1. CaRu$_2$Ga$_3$ (Cmcm, orthorhombic): ML-DFT (r2SCAN) negative ratio of transverse to axial strain 0.327